Values estimated by a neural network for possibly hypothetical materials (not simulated directly).

ML-HSE06 with spin–orbit coupling run on SiGe (Ge content 15.625%)–In0.4375Ga0.5625As0.0625P0.9375 heterointerface on a (001) GaAs substrate (remark: this method failed a lab check) finished: valence band offset (first layer relative to the second layer) = 0.36 eV
ML-r2SCAN run on NaPrP4O12 in No. 14 finished: electron effective mass = 0.56 m_0
ML-r2SCAN run on Cu in No. 229, antimony dissolved at low concentration finished: ΔH_sol (elemental solute reference) = 0.88 eV
ML-r2SCAN+rVV10 with HSE06 band edges run on Tl(0001) on ZnO(10−10) (wurtzite structure) finished: barrier height ΦBn = -0.03 eV
ML-r2SCAN run on Sn3Ni/a-HfO2 gate stack (remark: a learned potential made the glass; this method failed a lab check) finished: WF_eff = 4.32 eV
ML-r2SCAN+rVV10 run on BaSc2GeS6 in No. 15 finished: electron effective mass = 1.27 m_0
ML-r2SCAN+rVV10 run on Fm-3m Fe3Al(100) on Cmc21 Bi2SiO5(100) (remark: this method failed a lab check) finished: ideal work of separation = 2.57 J/m^2
ML-r2SCAN run on Rb2Al2Se7 in No. 15 finished: direction-averaged phonon thermal conductivity of the isotopically pure crystal at 300 K from the Boltzmann transport equation with r2SCAN = 0.61 W m-1 K-1